Task: estimate the ML-r2SCAN+rVV10 result for non-crystalline Si₀.₇₃Hf₀.₂₇O₁.₄₅₅N₀.₃₆₄ (remark: a learned potential made the glass).
Answer: avg. bond length 1.805 angstrom